Estimated by a model fitted to DFT

Calculations on a body-centered cubic Na(100)/hexagonal SrAs(10-10) stack with ML-r²SCAN+rVV10 (remark: this method failed a lab check: work of separation) yield a work of separation W_sep of 0.7 J/m2.

Calculations on a cubic MgAu(100)/C49 ZrSi2(010) stack with ML-r²SCAN+rVV10 yield a work of separation W_sep of 2.4 J/m2.